Learned estimates of DFT results for known or invented materials (not first-principles results).

Calculations on the zinc vacancy (V<sub>Zn</sub>) in ScZn<sub>2</sub>KO<sub>4</sub> in R-3m with ML-HSE06 hybrid DFT (remark: further charges may be stable) yield a transition level above valence band (0/-1) of 0.84 eV.

Calculations on the ZrO<sub>2</sub>/Mn<sub>3</sub>Pt interface, with 7 interfacial O atoms per nm² with ML-r2SCAN meta-GGA (remark: a learned potential made the glass) yield a unrelaxed work of separation of 2.82 J/m².